Task: estimate the ML-r2SCAN+rVV10 result for KTl2TaSe4 (I-42m).
Answer: m_h* 0.8 m₀